Machine-learning estimates, not calculations

Calculations on the W_Hf–Na_Hf pair in ferroelectric orthorhombic hafnium oxide with ML-HSE06 (remark: shallow levels aren't counted) yield a trap level E_t − E_v (6−/7−) of 5.67 eV.

Calculations on As on O's site next to Sr on Hf's site in HfZrO4 (Pc) (an ordered alloy) with ML-estimated HSE06 yield an E_bind ((As_O-Sr_Hf)••••• from As_O••••• + Sr_Hf×, positive if bound) of 3.09 eV.

With ML-predicted HSE06, we obtain for Bi on C's site next to Bi on Si's site in 4H-SiC (P63mc) (remark: shallow levels aren't counted) a trap level E_t − E_v (1−/2−) of 2.96 eV.

With ML-HSE06, we obtain for migration of the Be interstitial in zircon-type ZrSiO4 (+2 charge state) a migration barrier of 0.37 eV.